Estimated by a model fitted to DFT

Q: What does ML-r2SCAN+rVV10 give for Fm-3m NaCl(100) on Fd-3m MgIn2S4(100)?
A: The W_sep is 0.21 J m-2.

Q: What does ML-r2SCAN+rVV10 give for Li(110) on top of MgO(001) (remark: this method failed a lab check: a work of adhesion's change between two substrates)?
A: The W_sep is 0.76 J m-2.

Task: estimate the ML-r2SCAN+rVV10 result for P4/nmm AgLaOS(001) on Pnma SrHfO3(010).
Answer: W_sep 1.44 J m-2

Q: What does ML-r2SCAN+rVV10 give for Sc(0001) on N-ended Ta2N(11−21) (ε-Fe2N structure) (remark: this method has passed no lab check, and failed one on pairs that react)?
A: The W_sep is 3.73 J m-2.

Q: What does ML-r2SCAN+rVV10 give for a P21/m Ta2Se3(10-1)/Ia-3 Sc2O3(100) junction (remark: this method failed a lab check: work of separation)?
A: The W_sep is 0.94 J m-2.

Task: estimate the ML-r2SCAN+rVV10 result for a Pm-3m CuAu3(100)/Pnma LaInO3(100) junction (remark: this method failed a lab check: work of separation).
Answer: W_sep 1.35 J m-2

Task: estimate the ML-r2SCAN+rVV10 result for Fm-3m KH(110) on Fm-3m SrF2(110).
Answer: W_sep 0.82 J m-2

Q: What does ML-r2SCAN+rVV10 give for a P4/nmm ZrS(001)/F-43m AlSb(110) junction (remark: this method failed a lab check: work of separation)?
A: The W_sep is 0.38 J m-2.

Task: estimate the ML-r2SCAN+rVV10 result for CoAl(110) on top of B-ended ScB2(11−21) (remark: this method has passed no lab check, and failed one on pairs that react).
Answer: W_sep 4.1 J m-2

Task: estimate the ML-r2SCAN+rVV10 result for P63/mmc MoS2(0001) on Fm-3m Mg2Sn(110).
Answer: W_sep 0.38 J m-2

Q: What does ML-r2SCAN+rVV10 give for a Fm-3m Al(110)/Fm-3m Li2S(110) junction (remark: this method failed a lab check: work of separation)?
A: The W_sep is 0.85 J m-2.

Q: What does ML-r2SCAN+rVV10 give for a Fm-3m Co(100)/P-3m1 SnS2(0001) junction (remark: this method failed a lab check: work of separation)?
A: The W_sep is 2.51 J m-2.